crystal  symmetry  theory  remark  result
Nd3CuSnS7(10-10) surface  P6_3  ML-r²SCAN  4f levels left out  E_vac − E_VBM 5.7 eV
Ti2FeP6Se3O21  P-1  ML-r2SCAN+U  without LO-TO splitting  highest-frequency Γ mode without LO–TO splitting 1243 cm⁻¹